Approximate values from a learned model for known or invented materials

At the ML-r2SCAN+rVV10 level, amorphous Sb44S40Ga16 (remark: a learned potential made the glass) shows a density of 4.70 g/cm³.

At the ML-r2SCAN level, amorphous B38Co15Fe47 (remark: a learned potential made the glass) shows a density of 7.16 g/cm³.

At the ML-r2SCAN+rVV10 level, amorphous B2O3-SnO2 (45 mol% SnO2, balance B2O3) (remark: a learned potential made the glass) shows a density of 3.51 g/cm³.

According to ML-r2SCAN+rVV10, amorphous Zr91Ni9 oxynitride with 90% N (remark: a learned potential made the glass) has a density of 5.67 g/cm³.

According to ML-r2SCAN+rVV10, amorphous GeO2-SnO2-P2O5-Ga2O3 (38.9 mol% SnO2, 6.7 mol% P2O5 and 4.4 mol% Ga2O3, balance GeO2) (remark: a learned potential made the glass) has a density of 4.70 g/cm³.

At the ML-r2SCAN level, amorphous Cu15Fe73Ta12 (remark: a learned potential made the glass) shows a density of 9.46 g/cm³.

According to ML-r2SCAN+rVV10, amorphous Nb71S6Sb9Se14 (remark: a learned potential made the glass) has a density of 7.68 g/cm³.

According to ML-r2SCAN+rVV10, amorphous Si0.77Lu0.09Ta0.07B0.07OxNy (N/(N+O) = 0.9) (remark: a learned potential made the glass) has a density of 4.16 g/cm³.

At the ML-r2SCAN+rVV10 level, amorphous ZnO-Ga2O3-ZrO2 (23.7 mol% ZrO2 and 13 mol% Ga2O3, balance ZnO) (remark: a learned potential made the glass) shows a density of 5.41 g/cm³.

At the ML-r2SCAN+rVV10 level, amorphous Mg0.73Al0.27OxNy (N/(N+O) = 0.43) (remark: a learned potential made the glass) shows a density of 2.87 g/cm³.

At the ML-r2SCAN+rVV10 level, amorphous Bi2O3-SiO2-TiO2 (35.1 mol% TiO2 and 29.9 mol% Bi2O3, balance SiO2) (remark: a learned potential made the glass) shows a density of 6.03 g/cm³.

According to ML-r2SCAN+rVV10, amorphous Si0.79Sr0.21O1.79 (remark: a learned potential made the glass) has a density of 2.80 g/cm³.